According to ML-r2SCAN+rVV10, Pd2PtSn6 (P-31m) has an energy of formation of -0.32 eV/atom.

According to ML-r2SCAN with HSE06 band edges, interstitial O in Fe2MoO6 (P63/mmc) (under the most favorable growth conditions for the defect) (remark: further charges may be stable) has a formation energy with Fermi level in mid gap of 2.35 eV.

At the ML-r2SCAN and r2SCAN+rVV10 level, Mg2Se3TeZn2 (P61) shows a static permittivity of 8.2.

At the ML-r2SCAN+D3 level, amorphous Si19Sb16Se36Te29 (remark: a learned potential made the glass) shows a formation energy of -0.19 eV/atom.

According to ML-r2SCAN+rVV10, C5H5BrCuN3O2 (P21/c) has an estimated band gap of 0.79 eV.

At the ML-DFT-PBEsol level, K5Ba2Cu3O6 (Pmmn) shows a static permittivity of 11.1.

According to ML-r2SCAN+rVV10 with HSE06 band edges, the nickel disilicide (110)–ML lead iodide interface (remark: this method failed a lab check) has an electron barrier of 0.31 eV.

According to ML-DFT-r2SCAN, a neutral Zn vacancy in Au5Ba2Zn3 (Ibam) (Zn-rich chemical potentials) has a defect formation energy of 0.78 eV.